# Learned estimates of DFT results for possibly hypothetical materials

| Formula | Symmetry | System | Method | Remark | Transition level ε(−/0) measured from the VBM [eV] |
|---|---|---|---|---|---|
| Ca2SnGeS4 | P31, trigonal | S-on-Sn antisite defect | ML-r2SCAN with HSE06 band edges | further charges may be stable | 0.4 |